Calculated results with some random noise added

[approximate HSE06] cubic Sc2O3 (Ia-3), single O vacancy adjacent to the Al-on-Sc substitution: E_C − ε(+2/+1) = 1.73 eV
[approximate HSE06] wurtzite AlN, Ti on Al's site next to interstitial H: +2/0 transition level relative to the CBM (downward) = 3.62 eV
[approximate HSE06] monoclinic ZrO2, Ga on the Zr sublattice directly beside Ge at a site normally held by Zr: E_C − ε(0/-1) = 4.36 eV